Estimates from a network trained on simulations:

ML-DFT-r2SCAN run on Co4InSi10 (I4/mmm, #139) finished: Poisson's ratio (μ) = 0.315
ML-DFT-r2SCAN run on CoMgNiZr (F-43m, #216) finished: Poisson's ratio (μ) = 0.258
ML-DFT-r2SCAN run on Hf5O2 (C2/c, #15) finished: Poisson's ratio (μ) = 0.269
ML-r²SCAN+rVV10 run on ScSb (P4/mmm) finished: Poisson's ratio (μ) = 0.382
ML-r²SCAN+U run on Ca2Cr2Ge3O20Sr7 (Pc, #7) finished: Poisson's ratio (μ) = 0.278
ML-DFT-r2SCAN run on La2ScPt9 (Pnma) finished: Poisson's ratio (μ) = 0.343
ML-DFT-r2SCAN run on As8Co8Ga17Hf42Mn4 (P-6m2, #187) finished: Poisson's ratio (μ) = 0.258
ML-DFT-r2SCAN run on CoCrGaTi (F-43m, #216) finished: Poisson's ratio (μ) = 0.268
ML-DFT-r2SCAN run on Ga2Ru4ScY (P-6m2, #187) finished: Poisson's ratio (μ) = 0.357
ML-DFT-r2SCAN run on Mn3S2 (R-3m) finished: Poisson's ratio (μ) = 0.239
ML-DFT-r2SCAN run on Hf3InScSrZn10 (P4/mbm, #127) finished: Poisson's ratio (μ) = 0.271
ML-DFT-r2SCAN run on Cr2MgSe6Sn (R3, #146) finished: Poisson's ratio (μ) = 0.272